Formula & Symmetry & System & Functional & Result \\
\hline
Na3MoO3F3 & Ama2 & - & ML-r2SCAN & electronic permittivity 2.39 \\
FeAl2GeN4 & Pmn21 & (110) surface & ML-r2SCAN & ionization energy 4.04 eV \\